Rough figures, taken from calculations and perturbed at random

approximate HSE06 run on 4H-SiC (space group P63mc), one O atom in an interstitial position paired with Ti at a site normally held by Si at nearest-neighbour distance finished: pair binding energy for a Fermi level at mid-gap = 0.88 eV
approximate HSE06 run on monoclinic HfO2, La replacing a Hf atom next to Zr on the Hf site (remark: the host may rearrange around La_Hf(+2)) finished: Fermi-level-dependent binding energy at the host's own trapped hole's level = -0.09 eV
approximate HSE06 run on α-quartz SiO2, Hf_Si-V_O complex (remark: Hf_Si–v_O(+2) may not be converged) finished: binding energy of the +2 complex = 1.58 eV
approximate HSE06 run on wurtzite GaN (space group P63mc), nearest-neighbour pair of substitutional O on the N site and one O atom in place of a host N atom finished: binding energy evaluated at the valence band's top = 0.12 eV
approximate HSE06 run on bixbyite In2O3, oxygen atom at an interstitial site beside gallium substituting for indium finished: binding energy for Ga_In(0) + O_i(+1) → Ga_In–O_i(+1) = 0.51 eV